- Y6CoSb2 (P-62m): ML-r2SCAN degree of spin polarisation at the Fermi energy 44 %
- GeSb2Te4(0001)/BiCuS2(001) heterojunction: ML-r²SCAN+rVV10 with HSE06 band edges conduction-band offset (GeSb2Te4 minus BiCuS2) 0.0 eV
- Hf7Po8 (Fm-3m): ML-r²SCAN+rVV10 cohesive energy of the solid 4.7 eV per atom
- CaZn3(CO3)4 (R32): ML-r²SCAN+U and HSE06 maximum k_t² 0.9 %